ML-r²SCAN gives triclinic Ga3RbCs2F12 (space group P1) an ε_inf of 2.1.

ML-r2SCAN+rVV10 predicts that the (001) facet of monoclinic N2H8ZnF4 (space group P21/c) has an IP of 7.2 eV.

an ML model of a dielectric-dependent hybrid+SOC predicts that the NaTa0.5Sb0.5O3/K0.5Na0.5NbO3 interface grown on KNbO3(001) (remark: this method failed a lab check) has a hole barrier from NaTa0.5Sb0.5O3 into K0.5Na0.5NbO3 of -0.5 eV.

ML-r²SCAN predicts that a neutral missing Se atom (VSe) in orthorhombic PbMgCu2Se4 (space group Pmn21) (Se-rich chemical potentials) has a formation energy E_f of 1.6 eV.

ML-r²SCAN gives tetragonal AgMnZr6 (space group I4/mmm) a bulk modulus B of 95 GPa.

ML-r2SCAN+rVV10 gives the (001) surface of Zn2Sn2SbP3 (space group C2) (from the bulk band edges) an IP of 4.5 eV.

ML-G0W0 with spin-orbit coupling predicts that orthorhombic Tl6Ge2O6Te (space group Pmmn) has an estimated E_gap of 1.9 eV.

ML-r²SCAN predicts that the (11-20) facet of rhombohedral Y2Mg3O6 (space group R-3c) has an IP of 5.2 eV.

ML-HSE06 gives the (10-11) facet of rhombohedral NdCsS2 (space group R-3m) (from the bulk band edges) (remark: 4f levels left out) an IP of 4.7 eV.

ML-HSE06 predicts that tetragonal KCsO (space group I4/mmm) has an estimated E_gap of 2.6 eV.

ML-r²SCAN gives SrCa2Ga (space group Cmcm) an ωp of 2.0 eV.

ML-r²SCAN gives the VPt3/N-terminated diamond(001) interface a γ_int of 3.6 J m-2.

ML-r2SCAN+rVV10 with HSE06 band edges gives a hexagonal C(0001)/rhombohedral AlF3(01-12) stack (remark: this method failed a lab check) an n-type SBH of 1.4 eV.

ML-r²SCAN predicts that As in the Au matrix (T = 550 K) has a ΔG_seg (bulk → GB) of -0.4 eV.

ML-r²SCAN gives the V3Os/ZrO2 interface (remark: a learned potential made the glass; this method failed a lab check) an effective work function (EWF) of 4.0 eV.

ML-r2SCAN+rVV10 gives orthorhombic Mg8Ba3GeSe13 (space group Pnma) a bulk modulus B of 47 GPa.